Estimates for ideal, clean interfaces

ML-r2SCAN+rVV10 gives the Fe3C(010) [Pnma]/YMg(100) [Pm-3m] interface a work per unit area to separate the interface into two free surfaces of 2.6 J/m^2.
ML-r2SCAN+rVV10 gives HfSi(210) with an Ag(001) overlayer (remark: this method has passed no lab check, and failed one on pairs that react) a reversible work per unit area to separate the interface into two free surfaces of 2.2 J/m^2.
ML-r2SCAN+rVV10 predicts that the WSi2(110) [I4/mmm]/TiTc(111) [Pm-3m] interface has a work per unit area to separate the interface into two free surfaces of 5.8 J/m^2.
ML-r2SCAN+rVV10 gives Fm-3m HoAs(100) on F-43m CdS(110) (remark: this method failed a lab check: work of separation) a work per unit area to separate the interface into two free surfaces of 1 J/m^2.